Machine-learning estimates, not calculations

The H interstitial next to interstitial Li in m-HfO2 was studied in ML-predicted HSE06, where its binding energy with pair and constituents neutral equals 3.36 eV.
Within estimated HSE06, P interstitial [0] in SiC (3C) is found to have an activation energy for migration of 1.53 eV.
Within estimated HSE06, a Ca_Al substitution next to Li substituting for Al in alpha-Al2O3 is found to have a neutral complex dissociation energy of 1.48 eV.
Within ML-predicted HSE06, Na on the Ga sublattice in the first coordination shell of Sr on the Ga sublattice in wurtzite GaN in P63mc (remark: shallow levels aren't counted) is found to have a +1/0 charge-state transition energy above the VBM of 0.42 eV.